Rough figures, taken from calculations and perturbed at random

| formula | symmetry | case | method | remark | result |
|---|---|---|---|---|---|
| HfZrO4 | Pc | Ga migration by the interstitial mechanism, ordered ferroelectric, charge +3 | approximate r2SCAN | - | migration energy barrier along the [1 0 0] direction 2.15 eV |
| rhombohedral Al2O3 | R-3c | vacancy-mediated F diffusion on the O sublattice, corundum, q=+3 | approximate r2SCAN | The guest and the vacancy have formal charges of one sign, so they may repel, and be kept together only by the definition | three-dimensional migration energy 1.59 eV |
| wurtzite GaN | P63mc | Li on Ga's site next to interstitial F | approximate HSE06 | Li_Ga–F_i can rearrange into a lower defect; F_i can rearrange into a lower defect | Eb (positive = bound) for (Li_Ga–F_i)′ from Li_Ga′ + F_i^{×} 2.15 eV |
| B1 MgO | - | Al-B pair (Al_Mg–B_Mg) | approximate HSE06 | Al_Mg–B_Mg can rearrange into a lower defect | Eb (positive = bound) for EF = Ev + Eg/2 -0.23 eV |
| cubic C | Fd-3m | Al-S pair (Al_C–S_C) | approximate HSE06 | - | Eb (positive = bound) for EF = Ev + Eg/2 2.27 eV |
| 4H-SiC | - | Mg-F pair (Mg_Si–F_i) | approximate HSE06 | - | Eb (positive = bound) for (Mg_Si–F_i)^{×} from Mg_Si′ + F_i^{•} 2.39 eV |
| h-BN | P6_3/mmc | vacancy-H pair (Vac_N–H_i) | approximate HSE06 | - | (-/0) thermodynamic transition level above the valence band edge 4.07 eV |
| trigonal La2O3 | P-3m1 | Ga diffusing interstitially, hexagonal, q=+1 | approximate r2SCAN | - | barrier to migration along the (0 0 1) plane 1.82 eV |